Estimated by a model fitted to DFT

ML-estimated DFT-HSE06 run on bixbyite indium oxide, complex of interstitial iron and interstitial hydrogen finished: binding energy (positive if they attract) (Fe_i(+1) + H_i(+1) → Fe_i–H_i(+2)) = -0.26 eV
ML-predicted DFT-HSE06 run on 4H-silicon carbide, complex of gold replacing silicon and a silicon antisite on the carbon site finished: binding energy (positive if they attract) (Au_Si(+1) + Si_C(+1) → Au_Si–Si_C(+2)) = 2.34 eV
ML-predicted DFT-HSE06 run on α-alumina, complex of iron replacing aluminum and zirconium replacing aluminum finished: binding energy (positive if they attract) (Fermi level at the conduction band's bottom) = 0.63 eV
ML-predicted DFT-r2SCAN run on C in Fd-3m, Fe migration by the interstitial mechanism, diamond-cubic, charge 0 finished: migration barrier = 1.43 eV
surrogate DFT-HSE06 run on beta-silicon nitride, complex of sodium replacing silicon and tellurium replacing nitrogen finished: binding energy (positive if they attract) (Na_Si(+1) + Te_N(+2) → Na_Si–Te_N(+3)) = 4.47 eV
ML-estimated DFT-HSE06 run on zinc-blende CdTe in F-43m, As on Cd's site next to P on Cd's site finished: binding energy (positive if they attract) (Fermi level at mid-gap) = 0.06 eV
ML-predicted DFT-HSE06 run on 2H-WS2 in P63/mmc, Mg on W's site next to Si on S's site finished: binding energy (positive if they attract) (Fermi level at the conduction band's bottom) = -1.04 eV
ML-estimated DFT-HSE06 run on ordered Hf0.5Zr0.5O2 in No. 7, complex of tantalum replacing zirconium and zinc replacing hafnium, compositionally ordered alloy finished: binding energy (positive if they attract) (between neutral defects) = 4.09 eV
surrogate DFT-r2SCAN run on rock-salt titanium nitride, diffusion of titanium-site phosphorus via titanium vacancies finished: migration barrier = 3.63 eV
estimated DFT-HSE06 run on monoclinic zirconia, diffusion of interstitial antimony, triply positive finished: migration barrier = 2.19 eV
surrogate DFT-HSE06 run on InGaZnO4 in P2/m, S on O's site next to Sn on In's site, an ordered alloy finished: binding energy (positive if they attract) (between neutral defects) = -0.12 eV
ML-estimated DFT-HSE06 run on germanium-I, complex of a substitutional zinc impurity and interstitial sodium finished: binding energy (positive if they attract) (between neutral defects) = 1.46 eV